Surrogate-model predictions

We ran estimated DFT-HSE06 on Ga on C's site next to Ga on C's site in 4H-SiC [P63mc] (remark: shallow levels aren't counted) and found that its (1-/2-) level relative to the valence band maximum is 2.17 eV.
We ran ML-predicted DFT-HSE06 on Si on Al's site next to interstitial Cr in alpha-Al2O3 [R-3c] (remark: shallow levels aren't counted) and found that its (3+/2+) level relative to the valence band maximum is 3.02 eV.
We ran estimated DFT-HSE06 on the K_i-N_O associate in ZnGaInO4 [P2/m, No. 10] (an ordered alloy) (remark: shallow levels aren't counted) and found that its (1+/0) level relative to the valence band maximum is 1.51 eV.
When the Hf_i-Lu_Hf associate in ferroelectric orthorhombic HfO2 is calculated with ML-DFT-HSE06 (remark: shallow levels aren't counted), the (0/1-) level relative to the valence band maximum is 4.86 eV.
When the K_i-Sb_Si associate in diamond cubic Si [Fd-3m, No. 227] is calculated with ML-DFT-HSE06 (remark: shallow levels aren't counted), the (2+/0) level relative to the valence band maximum is 1.03 eV.
When the Se_O-Li_Ge associate in tetragonal GeO2 is calculated with ML-DFT-HSE06 (remark: shallow levels aren't counted), the (1+/1-) level relative to the valence band maximum is 1.81 eV.
When B on Ga's site next to Na on Ga's site in zinc-blende GaAs [F-43m] is calculated with estimated DFT-HSE06 (remark: shallow levels aren't counted), the (0/1-) level relative to the valence band maximum is 0.13 eV.
When the Sn_Al-Cl_N associate in 2H-AlN is calculated with ML-predicted DFT-HSE06 (remark: shallow levels aren't counted), the (1+/0) level relative to the valence band maximum is 5.03 eV.
We ran ML-predicted DFT-HSE06 on the Zn_Hf-Y_Hf associate in ZrHfO4 [Pc, No. 7] (an ordered alloy) (remark: shallow levels aren't counted) and found that its (1-/3-) level relative to the valence band maximum is 1.5 eV.